# Approximate values from a learned model for real and hypothetical materials (not simulated directly)

With ML-r²SCAN, we obtain for Li2AuTaTe4 [P-42m] a hole effective mass of 0.7 mₑ.
Calculations on the nickel–scandium anti-site defect pair in Sc2Ni [I4/mcm] (charge: 0) with ML-r²SCAN yield a site-exchange energy for two neighboring atoms of 2.0 eV.
Calculations on a-Zr–Sr–Al–La–O–N (20 at.% Zr, 14.7 at.% Sr, 7.6 at.% Al, 2.2 at.% La, 27.8 at.% O and 27.8 at.% N) with ML-r2SCAN+rVV10 (remark: a learned potential made the glass) yield a volumetric mass density of 4.8 g/cm^3.
With ML-r2SCAN with HSE06's shift, we obtain for amorphous Ni44Al35Hf21 oxide (remark: a learned potential made the glass; this method failed a lab check) an estimated band gap energy by the Tauc method of 4.7 eV.
Calculations on Li2Au5Sn [Pbam] with ML-r²SCAN yield a bulk modulus B0 of 96 GPa.
Calculations on Cu2CdTl2S5 [C2221] with ML-r²SCAN yield a bulk modulus B0 of 63 GPa.
Calculations on F-43m SiC(110) on R-3m RbInO2(01-12), fit 2 with ML-r2SCAN+rVV10 with HSE06 band edges yield a VBO (SiC − RbInO2) of 1.6 eV.
Calculations on the (111) face of Pd2OF3 [Pm] with ML-r²SCAN yield a work function φ of 6.4 eV.
Calculations on the Sn/GaN (0001) interface with ML-r²SCAN yield a specific interface energy γi of 1.1 J/m².
With ML-r²SCAN, we obtain for the (31-1) face of ScHfN2 [C2/m] a work function φ of 1.9 eV.
With ML-r2SCAN+rVV10, we obtain for the single-layer SnO/Cu3Au (111) interface a rigid work of separation of 1.2 J/m².
Calculations on In0.1875Ga0.8125As0.375Sb0.625/Ga0.5625In0.4375Sb, coherently strained to (001)-oriented AlP0.25Sb0.75 with ML-HSE06 + SOC (remark: this method failed a lab check) yield a CBO (In0.4375Ga0.5625Sb − In0.1875Ga0.8125As0.375Sb0.625) of 0.3 eV.
Calculations on a Cu interstitial in ordered CdSe0.25S0.75 [Pmn2_1] with an ML model of the study of a defect (r2SCAN, against HSE06's band edges) (remark: further charges may be stable) yield a mid-gap defect formation energy in the most favourable chemical-potential limit of 0.6 eV.
Calculations on TiN(001) on Ti-ended PbTiO3(100) (tetragonal perovskite structure) with ML-r2SCAN+rVV10 with HSE06 band edges yield an n-SBH of 0.3 eV.
With ML-r2SCAN+rVV10, we obtain for C6H8BrO [P1] an effective mass of electrons of 5 mₑ.
With an ML model of a dielectric-dependent hybrid + SOC, we obtain for PbTiO3/SrTi0.5Sn0.5O3, coherently strained to (001)-oriented KNbO3 (remark: this method failed a lab check) a CBO (SrSn0.5Ti0.5O3 − PbTiO3) of 1.4 eV.
Calculations on NiIn2GeO6 [R3] with ML-r²SCAN yield a high-frequency relative permittivity of 4.5.
With ML-r²SCAN, we obtain for the (01-12) face of NaAsO2NH [R-3] a valence band maximum below the vacuum level of 6.0 eV.
With ML-r2SCAN+D3, we obtain for a-GaSeS (atomic ratio Ga:Se:S = 12:82:6) (remark: a learned potential made the glass) an estimated Eg excluding tail states of 1.4 eV.
Calculations on R-3m Bi2Se3(0001) on Cmc21 Bi2SiO5(100) with ML-r2SCAN+rVV10 with HSE06 band edges yield a VBO (Bi2Se3 − Bi2SiO5) of 1.8 eV.
With ML-r²SCAN, we obtain for the (10-10) surface of MgRh2Ge [P63/mmc] a work function φ of 4.3 eV.
Calculations on SbICl6 [P-1] with ML-r2SCAN+rVV10 yield a formation enthalpy of -0.7 eV/atom.
With ML-r²SCAN, we obtain for the (010) face of AgC4O2Br2 [P2_1/c] a surface energy γ of 0.1 J/m².
With ML-r²SCAN, we obtain for Pb solute in Ag at 400 K a free energy of grain boundary segregation of -0.3 eV.